Formula, Theory, Remark, E [GPa]
a-Y0.88Si0.12OxNy (N/(N+O) = 0.32), ML-r2SCAN+rVV10, a learned potential made the glass, 110
a-Sn0.67K0.33O1.505, ML-r2SCAN+rVV10, a learned potential made the glass, 69